Estimates from a network trained on simulations for known or invented materials:

ML-DFT (r2SCAN) run on (100)-oriented GaLiSiS4 surface [I222, no. 23] finished: ionization potential (IP) = 6.60 eV
ML-DFT (r2SCAN) run on MgSb4 [P41212], (103) surface finished: ionization potential (IP) = 4.71 eV
ML-DFT (r2SCAN) run on (0001)-oriented Zr2N2Se surface [P63/mmc, no. 194] finished: ionization potential (IP) = 6.45 eV
ML-DFT (r2SCAN) run on (221)-oriented silver(I) bromide surface [Fm-3m, no. 225] finished: ionization potential (IP) = 5.97 eV